Machine-learning estimates, not calculations

compound	functional	remark	work of separation [J/m²]
P6/mmm MgB2(10-10) on C2/m As2Te3(001)	ML-r2SCAN+rVV10	this method failed a lab check: work of separation	1.5
Hf2S (10-12)/PbTe (100) interface	ML-r2SCAN+rVV10	this method failed a lab check: work of separation	2.2
TiB2 (0001)/orthorhombic BiVO4 (010) interface	ML-r2SCAN+rVV10	this method failed a lab check: work of separation	3.8
Fm-3m Ir2P(111) on P-3m1 ZrTe2(0001)	ML-r2SCAN+rVV10	-	1.5
ScS (100)/NaH (100) interface	ML-r2SCAN+rVV10	this method failed a lab check: work of separation	0.5
Pm-3m TiTc(100) on P6/mmm LaCu2(10-11)	ML-r2SCAN+rVV10	-	3.1
Ni3Si (100)/V3Sn (100) interface	ML-r2SCAN+rVV10	-	4.9
Al (111) coating on brookite-type TiO2 (001)	ML-r2SCAN+rVV10	this method failed a lab check: a work of adhesion's change between two substrates	1.3
Dy2O2Te (101)/La3TaO7 (001) interface	ML-r2SCAN+rVV10	-	1.5
Ru5Si3 (110)/LaInO3 (100) interface	ML-r2SCAN+rVV10	this method failed a lab check: work of separation	2.2
Ac (110)/TiAl (110) interface	ML-r2SCAN+rVV10	-	1.7
ZrTe (10-10)/LaRu2 (111) interface	ML-r2SCAN+rVV10	-	1.6
PtGe (001)/CdCN2 (11-20) interface	ML-r2SCAN+rVV10	this method failed a lab check: work of separation	1.1
ZrTe (10-11)/Ge2As2Te5 (0001) interface	ML-r2SCAN+rVV10	this method failed a lab check: work of separation	1.6
La (111) coating on KBr (001)	ML-r2SCAN+rVV10	this method failed a lab check: a work of adhesion's change between two substrates	0.4
Ti2O3 (11-20)/Na2PtO2 (011) interface	ML-r2SCAN+rVV10	this method failed a lab check: work of separation	0.5
Mo2C (010)/TiS3 (001) interface	ML-r2SCAN+rVV10	this method failed a lab check: work of separation	2.2
P63/mmc Hf2S(0001) on F-43m CuI(100)	ML-r2SCAN+rVV10	this method failed a lab check: work of separation	2.1
Be (0001) coating on Al-terminated V2AlC (0001)	ML-r2SCAN+rVV10	this method has passed no lab check, and failed one on pairs that react	2.6
LaCu2 (10-11)/CaAg (010) interface	ML-r2SCAN+rVV10	-	1.4
Be (0001)/K (110) interface	ML-r2SCAN+rVV10	-	1.2
SrMg2As2 (10-11)/Sr2TiO4 (110) interface	ML-r2SCAN+rVV10	-	0.8
P4/mmm FePt(101) on I4/mmm In(001)	ML-r2SCAN+rVV10	-	2.4
Pt (111)/Bi4Si3O12 (100) interface	ML-r2SCAN+rVV10	this method failed a lab check: work of separation	1.3